Task: estimate the ML-PBEsol+U result for C18H8F6N2 in #147 (remark: without LO-TO splitting).
Answer: highest zone-center phonon 3059 cm-1

Q: What does ML-r2SCAN+rVV10 give for NiAsTe in #12?
A: The shear modulus is 22.3 GPa.

Q: What does ML-r2SCAN give for Li6LuAlAu9 in I4/mmm?
A: The bulk modulus is 83 GPa.

Q: What does ML-r2SCAN give for the (0001) surface of Mn2Ru3Zn in P-3m1?
A: The surface energy is 2.40 J/m2.

Q: What does ML-r2SCAN give for Ta5C3 in #8?
A: The formation energy is -0.65 eV/atom.

Task: estimate the ML-r2SCAN result for the CePd2Ge (101) surface in #62.
Answer: surface energy 1.14 J/m2

Task: estimate the ML-r2SCAN result for PtSn2 in #189.
Answer: predicted band gap 0.00 eV

Q: What does ML-r2SCAN give for ThNb2ZnIn2Rh2 in #35?
A: The resistivity at 300 K is 73 μΩ cm.

Q: What does ML-r2SCAN give for Ti2Co2Ni in #63?
A: The resistivity at 300 K is 39.3 μΩ cm.

Task: estimate the ML-r2SCAN+rVV10 result for K2CaSiO4 in Pca21.
Answer: formation energy -2.77 eV/atom

Q: What does ML-r2SCAN give for the Zr6CaAl2 (0001) surface in #189?
A: The surface energy is 1.50 J/m2.

Task: estimate the ML-r2SCAN result for the Ru3Os/a-HfO2 interface, interfacial oxygen 4.5 nm⁻² (remark: a learned potential made the glass; this method failed a lab check).
Answer: effective work function 4.97 eV